ML-r²SCAN+rVV10 predicts that the neutral sulfur vacancy (V_S) in monoclinic HgTi5S8 in C2/m (S-rich chemical potentials) has a unrelaxed formation energy of 3.77 eV. ML-DFT (r2SCAN) gives the neutral zirconium vacancy (V_Zr) in orthorhombic ZrGe2O6 in Pmna (Zr-rich chemical potentials) a unrelaxed formation energy of 18.8 eV. ML-DFT (r2SCAN) gives the neutral zinc vacancy (Vac_Zn) in tetragonal La2Zn4Ga3V in P-4m2 (Zn-rich chemical potentials) a unrelaxed formation energy of 1.25 eV. ML-DFT (r2SCAN) predicts that a neutral O vacancy in SrCoOS in Cmcm (O-rich) has a unrelaxed formation energy of 5.00 eV. ML-DFT (r2SCAN) gives a neutral Ba vacancy in BaNiIn in Pnma (Ba-rich) a unrelaxed formation energy of 2.37 eV. ML-DFT (r2SCAN) gives a neutral Co vacancy in YCo4Zn4 in P42/n (Co-rich) a unrelaxed formation energy of 1.10 eV. ML-r²SCAN+rVV10 gives the neutral tantalum vacancy (V_Ta) in orthorhombic LiTaO3 in Pmma (Ta-rich chemical potentials) a unrelaxed formation energy of 19.7 eV. ML-DFT (r2SCAN) predicts that the neutral indium vacancy (V_In) in orthorhombic GdIn7O12 in I2_12_12_1 (In-rich chemical potentials) has a unrelaxed formation energy of 10.0 eV.